Estimates for ideal, clean interfaces

ML-predicted r2SCAN+rVV10 run on fcc Cu(111)/tetragonal Zr₂Ni(110) stack finished: interfacial work of separation = 3.46 J/m^2